# A fitted model's guesses for known or invented materials (not calculations)

amorphous Hf–Ca–O–N (34.8 at.% Hf, 3.4 at.% Ca, 38.9 at.% O and 22.8 at.% N) by ML-r2SCAN+rVV10 (remark: a learned potential made the glass) -> mass per unit volume 9.37 g/cm3
amorphous GeAsTeSe (atomic ratio Ge:As:Te:Se = 27:39:25:9) by ML-r2SCAN+rVV10 (remark: a learned potential made the glass) -> mass per unit volume 5.07 g/cm3
amorphous Nb18.2Te12.1O69.7 by ML-r2SCAN+rVV10 (remark: a learned potential made the glass) -> mass per unit volume 4.80 g/cm3
amorphous SnTeSe (atomic ratio Sn:Te:Se = 12:39:49) by ML-r2SCAN+rVV10 (remark: a learned potential made the glass) -> mass per unit volume 5.17 g/cm3